Estimated by a model fitted to DFT

* α-Al2O3 (space group R-3c), 1NN complex of substitutional Fe on the Al site with Ca substituting for Al: ML-HSE06 binding energy for Ca_Al(+1) + Fe_Al(+1) → Ca_Al–Fe_Al(+2) 0.47 eV